Estimated by a model fitted to DFT

Formula; Symmetry; Case; Functional; Remark; Transition level ε(+/-) measured down from the CBM [eV]
o-hafnium(IV) oxide; Pca21; P-Zr pair (P_O–Zr_Hf); ML-predicted DFT-HSE06; shallow levels aren't counted; 3.47